{"compound": "β-Ga2O3/β-(Al0.75In0.25)2O3 heterojunction grown on β-Al0.25In0.25Ga1.5O3(010)", "method": "an ML model of a dielectric-dependent hybrid+SOC", "remark": "this method failed a lab check", "ΔE_v (β-Ga2O3 relative to β-Al1.5In0.5O3) [eV]": 0.26}